{"compound": "RuGa2(001) (Fddd) on top of Ba2OTe(001) (P4/nmm), lattice match 2", "method": "ML-r2SCAN+rVV10 with HSE06 band edges", "valence offset (film less substrate) [eV]": 2.00}
{"compound": "ZnGa2O4(111) (Fd-3m) on top of CuAlTe2(110) (I-42d)", "method": "ML-r2SCAN+rVV10 with HSE06 band edges", "valence offset (film less substrate) [eV]": -2.96}
{"compound": "Fd-3m ZnAl2S4(100) on F-43m NbFeSb(110), fit 2", "method": "ML-r2SCAN+rVV10 with HSE06 band edges", "valence offset (film less substrate) [eV]": -1.67}
{"compound": "KZnF3(110) (Pm-3m) on top of CuGaS2(101) (I-42d)", "method": "ML-r2SCAN+rVV10 with HSE06 band edges", "valence offset (film less substrate) [eV]": -3.71}
{"compound": "Mg2NF(001) (I4_1/amd) on top of InP(110) (F-43m)", "method": "ML-r2SCAN+rVV10 with HSE06 band edges", "valence offset (film less substrate) [eV]": -0.64}
{"compound": "Ag3AsSe3(11-20) (R3c) on top of CuGaS2(101) (I-42d)", "method": "ML-r2SCAN+rVV10 with HSE06 band edges", "valence offset (film less substrate) [eV]": 0.47}
{"compound": "SrCaGe(001) (Pnma) on top of BaAl2O4(0001) (P6_322), lattice match 2", "method": "ML-r2SCAN+rVV10 with HSE06 band edges", "valence offset (film less substrate) [eV]": 4.74}
{"compound": "CdCl2(0001) (R-3m) on top of TiNiSn(100) (F-43m)", "method": "ML-r2SCAN+rVV10 with HSE06 band edges", "valence offset (film less substrate) [eV]": -4.04}
{"compound": "CaSe(100) (Fm-3m) on top of PrBr3(11-20) (P6_3/m)", "method": "ML-r2SCAN+rVV10 with HSE06 band edges", "remark": "4f levels left out", "valence offset (film less substrate) [eV]": 2.83}
{"compound": "BaS(100) (Fm-3m) on top of CuAlS2(110) (I-42d)", "method": "ML-r2SCAN+rVV10 with HSE06 band edges", "valence offset (film less substrate) [eV]": -0.58}
{"compound": "NdN(100) (Fm-3m) on top of WSe2(0001) (P6_3/mmc), lattice match 2", "method": "ML-r2SCAN+rVV10 with HSE06 band edges", "remark": "4f levels left out", "valence offset (film less substrate) [eV]": 0.81}
{"compound": "WSe2(0001) (P6_3/mmc) on top of MgAl2Se4(0001) (R-3m), lattice match 2", "method": "ML-r2SCAN+rVV10 with HSE06 band edges", "valence offset (film less substrate) [eV]": 0.25}
{"compound": "BaTe(100) (Fm-3m) on top of CuInSe2(110) (I-42d)", "method": "ML-r2SCAN+rVV10 with HSE06 band edges", "valence offset (film less substrate) [eV]": -0.26}
{"compound": "Ba2ZnN2(001) (I4/mmm) on top of BaO(100) (Fm-3m)", "method": "ML-r2SCAN+rVV10 with HSE06 band edges", "valence offset (film less substrate) [eV]": 1.60}
{"compound": "P63/mmc LaSeF(10-10) on I41/a CaWO4(001)", "method": "ML-r2SCAN+rVV10 with HSE06 band edges", "valence offset (film less substrate) [eV]": 3.09}
{"compound": "C(111) (Fd-3m) on top of CuAlTe2(103) (I-42d)", "method": "ML-r2SCAN+rVV10 with HSE06 band edges", "valence offset (film less substrate) [eV]": -0.90}
{"compound": "KMgF3(100) (Pm-3m) on top of La2Si2O7(001) (P2_1/c), lattice match 2", "method": "ML-r2SCAN+rVV10 with HSE06 band edges", "valence offset (film less substrate) [eV]": -2.17}
{"compound": "Ag2SO4(001) (Fddd) on top of RbLaSe2(10-14) (R-3m)", "method": "ML-r2SCAN+rVV10 with HSE06 band edges", "valence offset (film less substrate) [eV]": -1.04}
{"compound": "AgAlO2(10-10) (P6_3/mmc) on top of RbHoS2(10-14) (R-3m)", "method": "ML-r2SCAN+rVV10 with HSE06 band edges", "remark": "4f levels left out", "valence offset (film less substrate) [eV]": -1.04}
{"compound": "Fm-3m Na2S(111) on Pnma SrZrO3(001)", "method": "ML-r2SCAN+rVV10 with HSE06 band edges", "valence offset (film less substrate) [eV]": 1.18}
{"compound": "MgAs4(101) (P4_12_12) on top of TeO2(100) (P4_12_12)", "method": "ML-r2SCAN+rVV10 with HSE06 band edges", "valence offset (film less substrate) [eV]": 2.01}
{"compound": "Ba2ZrO4(001) (I4/mmm) on top of RbH(110) (Fm-3m), lattice match 2", "method": "ML-r2SCAN+rVV10 with HSE06 band edges", "valence offset (film less substrate) [eV]": -0.55}
{"compound": "MgCl2(0001) (P-3m1) on top of CdP2(100) (Pna2_1)", "method": "ML-r2SCAN+rVV10 with HSE06 band edges", "valence offset (film less substrate) [eV]": -4.33}
{"compound": "GaSb(100) (F-43m) on top of CsO(010) (Immm)", "method": "ML-r2SCAN+rVV10 with HSE06 band edges", "valence offset (film less substrate) [eV]": 1.18}